Estimated by a model fitted to DFT

A nearest-neighbor pair of cadmium replacing a carbon atom and a bismuth atom occupying a silicon site in 4H-SiC (space group P63mc) was studied in surrogate HSE06 (remark: shallow levels aren't counted), where its transition level below conduction band (0/-1) equals 1.67 eV.
Within ML-estimated HSE06, the Cu interstitial paired with Nb substituting for Ga at nearest-neighbour distance in beta-Ga2O3 (space group C2/m) (remark: shallow levels aren't counted) is found to have a +3/+2 level below the conduction band minimum of 1.76 eV.
Substitutional Al on the Si sublattice next to an extra, interstitial F atom in SiGe, ordered as zinc blende (the real alloy is random) was studied in ML-HSE06 (remark: shallow levels aren't counted), where its transition level below conduction band (0/-2) equals 0.32 eV.
The Bi_Si-Cu_i pair in diamond cubic Si was studied in ML-estimated HSE06 (remark: shallow levels aren't counted), where its +1/0 transition level relative to the CBM (downward) equals 0.33 eV.
The Y_Mo-Zr_Mo pair in 2H-MoS2 (space group P63/mmc) was studied in ML-HSE06 (remark: shallow levels aren't counted), where its distance of the -3/-4 level below the conduction band equals 0.09 eV.
A nearest-neighbor pair of P at a Zr site and substitutional Ca on the Zr sublattice in monoclinic ZrO2 was studied in estimated HSE06 (remark: shallow levels aren't counted), where its -1/-3 transition level relative to the CBM (downward) equals 0.7 eV.
Within estimated HSE06, tellurium on the oxygen site paired with yttrium substituting for hafnium in monoclinic HfO2 (space group P21/c) (remark: shallow levels aren't counted) is found to have a depth of the -1/-3 level below the CBM of 0.08 eV.
Within ML-estimated HSE06, the Ge_Sc-Si_Sc pair in bixbyite Sc2O3 (remark: shallow levels aren't counted) is found to have a charge transition level (0/-2) below the conduction band minimum of 0.66 eV.
Zr at a Cu site beside Na replacing a Cu atom in cuprite Cu2O was studied in surrogate HSE06 (remark: shallow levels aren't counted), where its +1/0 transition level relative to the CBM (downward) equals 0.28 eV.
A single Y atom replacing B adjacent to the P_B substitutional defect in bulk hexagonal BN was studied in ML-predicted HSE06 (remark: shallow levels aren't counted), where its CBM-referenced depth of ε(+1/0) equals 2.51 eV.
Within ML-predicted HSE06, the Ga_Si-Mn_i pair in zircon, ZrSiO4 (remark: shallow levels aren't counted) is found to have a distance of the -1/-2 level below the conduction band of 0.38 eV.
Within ML-estimated HSE06, a complex of cadmium in place of one zirconium atom and the zirconium vacancy in Hf0.5Zr0.5O2 in hafnia's polar orthorhombic form, with Hf and Zr in alternate (001) planes (remark: shallow levels aren't counted) is found to have a 0/-1 transition level relative to the CBM (downward) of 4.31 eV.
Within estimated HSE06, one W atom in place of a host Ga atom with Ni substituting for In as its nearest neighbour in CuAu-type InGaAs2 (an ordered alloy) (remark: shallow levels aren't counted) is found to have a depth of the +1/0 level below the CBM of 0.2 eV.
F on O's site next to S on O's site in bixbyite Y2O3 was studied in ML-estimated HSE06 (remark: shallow levels aren't counted), where its +1/-1 thermodynamic level below the CBM equals 0.66 eV.
Within estimated HSE06, the Ga_Si-Li_Si pair in α-quartz SiO2 (space group P3221) (remark: shallow levels aren't counted) is found to have a CBM-referenced depth of ε(-3/-4) of 2.42 eV.
A single Br atom replacing S and one C atom in place of a host W atom side by side in bulk 2H-WS2 was studied in ML-estimated HSE06 (remark: shallow levels aren't counted), where its transition level below conduction band (0/-1) equals 1.02 eV.